Machine-learning estimates for known or invented materials (not simulated directly)

an ML model of a learned potential run on amorphous germanium-arsenic-selenium (25 at.% Ge, 10 at.% As and 65 at.% Se) finished: density = 3.99 g/cm^3
ML-r2SCAN+rVV10 with HSE06 band edges run on trigonal La2O3(0001) covered by cubic Pt(100) (remark: this method failed a lab check) finished: Schottky barrier to the conduction band = 3.08 eV